Output of a DFT surrogate (not first-principles results).

Q: What does an ML model of a dielectric-dependent hybrid + spin-orbit coupling give for the junction between LaLuO3 and PbSnO3 grown on LaScO3(001) (remark: this method failed a lab check)?
A: The electron barrier from the first layer into the second is -3.45 eV.

Q: What does an ML model of a dielectric-dependent hybrid + spin-orbit coupling give for the junction between AgNbO3 and K0.5Ag0.5TaO3 grown on PbZr0.25Sn0.75O3(001) (remark: this method failed a lab check)?
A: The electron barrier from the first layer into the second is 0.68 eV.

Task: estimate the ML model of a dielectric-dependent hybrid + spin-orbit coupling result for the junction between NaSbO3 and BaZrO3 grown on PbTiO3(001) (remark: this method failed a lab check).
Answer: electron barrier from the first layer into the second 2.61 eV

Task: estimate the ML model of a dielectric-dependent hybrid + spin-orbit coupling result for BaTi0.5Ge0.5O3/Ba0.5Sr0.5TiO3 on K0.5Ag0.5Ta0.75Sb0.25O3(001) (remark: this method failed a lab check).
Answer: electron barrier from the first layer into the second -0.88 eV

Q: What does an ML model of a dielectric-dependent hybrid + spin-orbit coupling give for the junction between LaScO3 and La0.5Y0.5Al0.5Lu0.5O3 grown on Ba0.5Sr0.5Hf0.25Sn0.75O3(001) (remark: this method failed a lab check)?
A: The electron barrier from the first layer into the second is 0.68 eV.

Q: What does an ML model of a dielectric-dependent hybrid + spin-orbit coupling give for the junction between PbHfO3 and LiTaO3 grown on BaSn0.5Ge0.5O3(001) (remark: this method failed a lab check)?
A: The electron barrier from the first layer into the second is 0.44 eV.

Task: estimate the ML model of a dielectric-dependent hybrid + spin-orbit coupling result for LaScO3/La0.5Bi0.5ScO3 on Sr0.5Pb0.5TiO3(001) (remark: this method failed a lab check).
Answer: electron barrier from the first layer into the second -1.62 eV

Q: What does an ML model of a dielectric-dependent hybrid + spin-orbit coupling give for LaAl0.25Ga0.75O3/PbTi0.75Ge0.25O3 on AgTaO3(001) (remark: this method failed a lab check)?
A: The electron barrier from the first layer into the second is -2.14 eV.